Machine-learning estimates, not calculations

{"formula": "hexagonal La2O3", "sg": "P-3m1", "case": "diffusion of interstitial vanadium, singly positive", "xc": "ML-estimated r2SCAN meta-GGA", "migration barrier [eV]": 1.33}
{"formula": "MgO", "sg": "Fm-3m", "case": "Au migration by the interstitial mechanism, rock-salt, charge +3", "xc": "ML-estimated HSE06", "migration enthalpy [eV]": 1.63}
{"formula": "rhombohedral YOF", "case": "-2 state of Y-site Zr with an adjacent Y vacancy", "xc": "ML-estimated r2SCAN", "migration enthalpy [eV]": 3.28}
{"formula": "Al2O3", "case": "mobile interstitial Nb in charge state +5, θ-phase", "xc": "estimated r2SCAN", "migration barrier [eV]": 2.16}
{"formula": "GeO2", "case": "interstitial Pd atoms, q = +2, rutile", "xc": "ML-predicted r2SCAN", "migration enthalpy [eV]": 1.03}
{"formula": "Sc2O3", "case": "Co_int in the 0 charge state, bixbyite", "xc": "estimated r2SCAN", "long-range migration barrier [eV]": 0.72}
{"formula": "TaN", "sg": "P-6m2", "case": "Pt_N–V_N complex, WC-type", "xc": "ML-predicted r2SCAN", "long-range migration barrier [eV]": 4.92}
{"formula": "SiC", "case": "vacancy-assisted Ru on Si sites (with V_Si) carrying total charge 0, 4H", "xc": "ML-predicted HSE06", "long-range migration barrier [eV]": 4.83}
{"formula": "BeO", "sg": "P63mc", "case": "+3 state of diffusing Sb interstitials, wurtzite", "xc": "surrogate HSE06", "energy barrier for diffusion (excluding formation) [eV]": 2.62}
{"formula": "C", "sg": "Fd-3m", "case": "Sc_C–V_C complex in charge state -2, diamond-cubic", "xc": "ML-predicted HSE06", "rate-limiting migration barrier [eV]": 8.25}
{"formula": "Si", "sg": "Fd-3m", "case": "Cr on interstitial sites [+2], diamond-cubic", "xc": "ML-estimated r2SCAN", "long-range migration barrier [eV]": 0.9}
{"formula": "HfO2", "case": "interstitially diffusing Al [+1], monoclinic", "xc": "ML-estimated r2SCAN", "migration barrier [eV]": 2.67}
{"formula": "YF3", "sg": "Pnma", "case": "interstitial W atom in charge state 0, orthorhombic", "xc": "estimated HSE06", "migration barrier [eV]": 1.17}
{"formula": "InGaAs2", "case": "0 state of Co interstitial, ordered zinc-blende", "xc": "ML-estimated r2SCAN", "hopping barrier for long-range diffusion [eV]": 0.3}
{"formula": "SrTiO3", "sg": "I4/mcm", "case": "Se atom at an interstitial site carrying total charge +4, tetragonal", "xc": "surrogate r2SCAN", "migration energy [eV]": 1.35}
{"formula": "ZnO", "case": "In_Zn-V_Zn pair [-1], wurtzite", "xc": "ML-r2SCAN", "hopping barrier for long-range diffusion [eV]": 1.21}